| formula | symmetry | case | theory | remark | result |
|---|---|---|---|---|---|
| amorphous As51Al40Y9 oxynitride with 12% N | - | - | ML-r2SCAN meta-GGA | a learned potential made the glass | formation energy -2.39 eV/atom |
| Rb₂Sn₂H₃Cl₃ | No. 146 | - | ML-r2SCAN+rVV10 | without LO-TO splitting | highest zone-center phonon 1651 cm-1 |
| cubic cadmium telluride (110) deposited on hexagonal gallium nitride (112̄0) | - | - | ML-r2SCAN+rVV10 with HSE06 band edges | - | valence offset (film less substrate) 1.09 eV |
| TiNi₂Si₂ | No. 139 | - | ML-r2SCAN meta-GGA | - | formation energy -0.64 eV/atom |
| Ru(0001) on TiC(110) (rock salt structure) | - | - | ML-r2SCAN+rVV10 | this method failed a lab check | work of separation 5.42 J/m² |
| β-Al1.25In0.5Ga0.25O3/β-Al0.5Ga1.5O3 on β-Al0.25Ga1.75O3(−201) | - | - | an ML model of a dielectric-dependent hybrid + spin-orbit coupling | this method failed a lab check | hole barrier from the first layer into the second 0.15 eV |
| Hf₃Al₈Sn₃O₂₄ | No. 4 | - | ML-r2SCAN and HSE06 | - | electronic permittivity 3.44 |
| Al2HfSe5 | Cmcm | (010) surface | ML-r2SCAN+rVV10 | - | surface energy 0.19 J/m2 |
| amorphous TiO₂-ZrO₂-SiO₂ (30 mol% ZrO₂ and 19 mol% SiO₂, balance TiO₂) | - | - | ML-r2SCAN with HSE06's shift | a learned potential made the glass; this method failed a lab check | estimated Tauc gap 4.27 eV |
| amorphous Sb47Te53 | - | - | ML-r2SCAN+rVV10 | a learned potential made the glass | formation energy 0.04 eV/atom |
| Na₂PtO₂ | No. 139 | - | ML-r2SCAN+rVV10 | - | estimated band gap 1.38 eV |
| CuAl₂O₄ | No. 141 | - | ML-r2SCAN+U | - | shear modulus 94 GPa |